{"compound": "In0.3125Al0.4375Ga0.25As0.625Sb0.375/In0.9375Ga0.0625As on InP0.5625Sb0.4375(001)", "method": "ML-HSE06 with spin–orbit coupling", "remark": "this method failed a lab check", "ΔEv (In₀.₃₁₂₅Al₀.₄₃₇₅Ga₀.₂₅As₀.₆₂₅Sb₀.₃₇₅ relative to In₀.₉₃₇₅Ga₀.₀₆₂₅As) [eV]": 0.17}
{"compound": "In₀.₁₈₇₅Al₀.₇₅Ga₀.₀₆₂₅As/gallium arsenide heterojunction (substrate: GaP(001))", "method": "ML-HSE06 with spin–orbit coupling", "remark": "this method failed a lab check", "ΔEv (In₀.₁₈₇₅Al₀.₇₅Ga₀.₀₆₂₅As relative to GaAs) [eV]": -0.36}
{"compound": "Zn0.1875Cd0.8125Se/Hg0.0625Cd0.9375S on ZnTe(001)", "method": "ML-HSE06 with spin–orbit coupling", "remark": "this method failed a lab check", "ΔEv (Zn₀.₁₈₇₅Cd₀.₈₁₂₅Se relative to Hg₀.₀₆₂₅Cd₀.₉₃₇₅S) [eV]": 0.35}
{"compound": "GaAs0.8125P0.1875/In0.3125Ga0.6875As0.75P0.25 on GaAs(001)", "method": "ML-HSE06 with spin–orbit coupling", "remark": "this method failed a lab check", "ΔEv (GaAs₀.₈₁₂₅P₀.₁₈₇₅ relative to In₀.₃₁₂₅Ga₀.₆₈₇₅As₀.₇₅P₀.₂₅) [eV]": -0.05}
{"compound": "indium phosphide/In₀.₈₇₅Ga₀.₁₂₅As₀.₃₁₂₅P₀.₆₈₇₅ heterojunction (substrate: GaAs(001))", "method": "ML-HSE06 with spin–orbit coupling", "remark": "this method failed a lab check", "ΔEv (InP relative to In₀.₈₇₅Ga₀.₁₂₅As₀.₃₁₂₅P₀.₆₈₇₅) [eV]": -0.19}
{"compound": "magnesium telluride/MgSe₀.₃₁₂₅Te₀.₆₈₇₅ heterojunction (substrate: CdTe(110))", "method": "ML-HSE06 with spin–orbit coupling", "remark": "this method failed a lab check", "ΔEv (MgTe relative to MgSe₀.₃₁₂₅Te₀.₆₈₇₅) [eV]": 0.03}
{"compound": "zinc telluride/Hg₀.₂₅Cd₀.₇₅Te heterojunction (substrate: CdSe₀.₀₆₂₅Te₀.₉₃₇₅(110))", "method": "ML-HSE06 with spin–orbit coupling", "remark": "this method failed a lab check", "ΔEv (ZnTe relative to Hg₀.₂₅Cd₀.₇₅Te) [eV]": -0.01}
{"compound": "In0.8125Al0.125Ga0.0625As/InAs0.5P0.5 on InP(001)", "method": "ML-HSE06 with spin–orbit coupling", "remark": "this method failed a lab check", "ΔEv (In₀.₈₁₂₅Al₀.₁₂₅Ga₀.₀₆₂₅As relative to InAs₀.₅P₀.₅) [eV]": 0.16}
{"compound": "In₀.₀₆₂₅Al₀.₇₅Ga₀.₁₈₇₅Sb/In₀.₆₂₅Al₀.₃₇₅As₀.₅Sb₀.₅ heterojunction (substrate: In₀.₃₅Ga₀.₆₅As(001))", "method": "ML-HSE06 with spin–orbit coupling", "remark": "this method failed a lab check", "ΔEv (In₀.₀₆₂₅Al₀.₇₅Ga₀.₁₈₇₅Sb relative to In₀.₆₂₅Al₀.₃₇₅As₀.₅Sb₀.₅) [eV]": 0.16}
{"compound": "Al0.5Ga0.5As0.5P0.5/In0.0625Al0.9375As on GaAs(110)", "method": "ML-HSE06 with spin–orbit coupling", "remark": "this method failed a lab check", "ΔEv (Al₀.₅Ga₀.₅As₀.₅P₀.₅ relative to In₀.₀₆₂₅Al₀.₉₃₇₅As) [eV]": 0.04}
{"compound": "Al₀.₁₈₇₅Ga₀.₈₁₂₅P₀.₈₇₅Sb₀.₁₂₅/Al₀.₄₃₇₅Ga₀.₅₆₂₅As₀.₇₅Sb₀.₂₅ heterojunction (substrate: InAs(001))", "method": "ML-HSE06 with spin–orbit coupling", "remark": "this method failed a lab check", "ΔEv (Al₀.₁₈₇₅Ga₀.₈₁₂₅P₀.₈₇₅Sb₀.₁₂₅ relative to Al₀.₄₃₇₅Ga₀.₅₆₂₅As₀.₇₅Sb₀.₂₅) [eV]": 0.00}
{"compound": "Al₀.₀₆₂₅Ga₀.₉₃₇₅As₀.₅₆₂₅Sb₀.₄₃₇₅/In₀.₆₂₅Ga₀.₃₇₅As₀.₅P₀.₅ heterojunction (substrate: InP(001))", "method": "ML-HSE06 with spin–orbit coupling", "remark": "this method failed a lab check", "ΔEv (Al₀.₀₆₂₅Ga₀.₉₃₇₅As₀.₅₆₂₅Sb₀.₄₃₇₅ relative to In₀.₆₂₅Ga₀.₃₇₅As₀.₅P₀.₅) [eV]": 0.49}
{"compound": "gallium antimonide/magnesium selenide heterojunction (substrate: InP(001))", "method": "ML-HSE06 with spin–orbit coupling", "remark": "this method failed a lab check", "ΔEv (GaSb relative to MgSe) [eV]": 2.54}
{"compound": "Al0.3125Ga0.6875As0.875Sb0.125/GaAs0.3125P0.6875 on InP(001)", "method": "ML-HSE06 with spin–orbit coupling", "remark": "this method failed a lab check", "ΔEv (Al₀.₃₁₂₅Ga₀.₆₈₇₅As₀.₈₇₅Sb₀.₁₂₅ relative to GaAs₀.₃₁₂₅P₀.₆₈₇₅) [eV]": 0.05}
{"compound": "Zn₀.₅₆₂₅Cd₀.₄₃₇₅Se/Al₀.₆₈₇₅Ga₀.₃₁₂₅As₀.₂₅Sb₀.₇₅ heterojunction (substrate: InP(001))", "method": "ML-HSE06 with spin–orbit coupling", "remark": "this method failed a lab check", "ΔEv (Zn₀.₅₆₂₅Cd₀.₄₃₇₅Se relative to Al₀.₆₈₇₅Ga₀.₃₁₂₅As₀.₂₅Sb₀.₇₅) [eV]": -1.31}
{"compound": "In0.125Ga0.875N/Al0.5Ga0.5N on In0.375Ga0.625N(0001)", "method": "ML-HSE06 with spin–orbit coupling", "remark": "this method failed a lab check", "ΔEv (In₀.₁₂₅Ga₀.₈₇₅N relative to Al₀.₅Ga₀.₅N) [eV]": 0.25}